These calculated values have been blurred a little, so none is exact

With approximate HSE06, we obtain for La on the Hf sublattice directly beside the F_i defect in monoclinic HfO2 in P21/c (remark: the host may rearrange around La_Hf–F_i(+1); a lower state of La_Hf–F_i(+1) may be missing; the host may rearrange around La_Hf–F_i(0)) a location of ε(+1/0) above the valence band edge of 0.43 eV.